Estimated by a model fitted to DFT

{"compound": "rutile SnO2", "system": "Co_i(0)", "method": "ML-predicted r2SCAN", "migration energy [eV]": 0.24}